Estimates, from a fitted model

Table. ML-estimated band gap [electronvolts].
Sr₉CdIn₅SiP₁₃: 1.43
Al0.2Cd0.9Sb0.1Te0.8: 1.45
HfS₁.₉Se₀.₁: 1.82
CuAl2PtO5: 2.22
EuMgPO: 1.13
ordered GaAgTe₁.₅S₀.₅: 1.54
Sn₀.₉₈Eu₀.₀₂O₂: 3.93
P₀.₉₉As₀.₀₁: 0.40
Tl₄SnTe₄: 0.61
RbSe: 1.89
ScRb0.6Cs0.4S2: 3.06
Gd₄GaBi₀.₉₅Pb₀.₀₅S₉: 2.15
Rb₅Se₅Cl (P2₁/m, #11): 1.98
Li3WNO3 (P213): 4.29
GdCd₄Fe₃O₁₀: 2.14
NdTa₃InSb₃O₁₅: 3.62
KRb(PSe4)2: 2.29
NaLa(TeO₃)₂: 3.87
CdKP: 1.05
Nd₀.₀₂Pr₁.₉₈W₄O₁₁ (C2/c, #15): 1.24
Ga₂HgO₀.₀₈S₃.₉₂ (I4̄, #82): 2.83
Al₀.₈In₀.₂P: 2.41
Sr0.3Ba2.7Ho2P4S16: 3.30
SnPtS4: 1.41
NaCaBO3: 6.05
Ca2LaSbO6: 4.11
Zn₃Fe₃SiS₉O₂₆: 3.30
K2Nd2LuF11: 9.63
C12Se: 2.39
CuRb₀.₇Al₀.₃Se₂: 1.30
ZnBi₂O₄: 2.55
BaGa₂GeTe₆: 0.92